Estimated by a model fitted to DFT

Calculations on Sr$_{\mathrm{Hf}}$-Ni$_{\mathrm{i}}$ in o-HfO$_2$ [Pca2$_1$] with estimated HSE06 hybrid DFT yield a binding energy (positive if they attract) (between neutral defects) of 4.44 eV.